Estimates from a network trained on simulations for possibly hypothetical materials (not first-principles results)

When tetragonal Ni4Bi3Al(114) surface [I4/mmm, No. 139] is calculated with ML-RPBE, the RPBE adsorption energy of H is -0.24 eV. We ran an ML model of the study of adsorption in HSE06+D4 (starting from r²SCAN's structures) on rhombohedral Ni3Te2(10-14) surface [R32, No. 155] and found that its ΔE_ads(CO) at the HSE06-D4 level is -1.43 eV. We ran ML-RPBE on rhombohedral Ni4Cu2Zn(10-11) surface [R32, No. 155] and found that its RPBE adsorption energy of Cl is -1.10 eV. When monoclinic Er5Ru2O12(101) surface [C2/m, No. 12] is calculated with ML-RPBE, the RPBE adsorption energy of O is 1.85 eV.